Estimates, from a fitted model

# ML-estimated thermal conductivity [W/(m K)]; ML-estimated formation energy [eV per atom]
MgSnP2: 7.8 -0.42
Ca1 Ge2 Mg1 O6: 5.4 -2.60
Cr1 Ni1 O2 (R-3m, #166): 46.1 -1.71
SrSnBiS3F: 0.73 -1.47
As2 Cd1 Na4: 1.63 -0.48
Ge2 O17 Pr4 Tm2 Zn4: 1.93 -2.92
In3 K2 Mg2 P5: 2.76 -0.58
Br3 Rb1: 0.451 -1.08